crystal  symmetry  functional  remark  result
NbPdTe₅ bilayer  -  ML-r2SCAN+rVV10  this method failed a lab check  separation energy per unit area 0.357 J m⁻²
rhombohedral Ir₂YZn  R-3m  ML-r2SCAN  -  plasma frequency 3.32 eV
monoclinic MgN₂O₄SrTa₂  P2₁  ML-HSE06  -  ion-clamped dielectric constant 5.31
orthorhombic BaF₇InSr(010) slab  Pca2₁  ML-r2SCAN  -  IP 8.41 eV